Neural-network predictions for real and hypothetical materials:

Calculations on Sc2Mn6Nb2Si5 (space group Cmce) with ML-r2SCAN yield a unscreened plasma energy of free electrons of 1.66 eV.